ML estimates for possibly hypothetical materials (not simulated directly)

| Crystal | Space group | Functional | Spin polarisation of current [%] |
|---|---|---|---|
| Y2CuC | P21/m | ML-r2SCAN | 9 |
| FeVNb2Te10 | Pm, no. 6 | ML-r2SCAN+rVV10 | 5 |
| Co6NiRh | Amm2, no. 38 | ML-r2SCAN | 56 |
| AlH3Ir2 | C2/m, no. 12 | ML-r2SCAN | 5 |
| MnIrGa | P-62m, no. 189 | ML-r2SCAN | 26 |
| Am2CoBi3Pt2O14 | Cmmm, no. 65 | ML-r2SCAN+U | 92 |
| Y3Cu2Co7 | R-3m, no. 166 | ML-r2SCAN | 51 |
| Mo3Ge2 | Cmme, no. 67 | ML-r2SCAN | 3 |
| LaCoNiAs2 | I-4m2, no. 119 | ML-r2SCAN | 34 |
| FeCu12Al3 | P4/mmm, no. 123 | ML-r2SCAN | 35 |
| CrFe3NiIr3 | C2, no. 5 | ML-r2SCAN | 17 |
| GeFeOs | P-62m, no. 189 | ML-r2SCAN | 23 |
| LaSnRu | Imma, no. 74 | ML-r2SCAN | 9 |
| GdZnO3 | R-3c | ML-r2SCAN+U | 72 |
| Ta2NiRh5 | I4/mmm, no. 139 | ML-r2SCAN | -11 |
| AlCrSi4 | P2, no. 3 | ML-r2SCAN | -70 |
| CaIrZn3 | P4/nmm | ML-r2SCAN | 15 |
| Mn2AlGa8Pt7 | C2/m, no. 12 | ML-r2SCAN | 18 |
| RhPtCuZn | F-43m, no. 216 | ML-r2SCAN | 17 |
| Te4CuPt5 | P4/mmm, no. 123 | ML-r2SCAN | 10 |
| MnZn9Sb2 | P-6m2 | ML-r2SCAN | 24 |
| SrMo8O12 | P4/mnc, no. 128 | ML-r2SCAN | -2 |
| Ba4CrInFe2O12 | Pmmm | ML-r2SCAN+U | 89 |
| FeV6P4 | P-6m2 | ML-r2SCAN | -6 |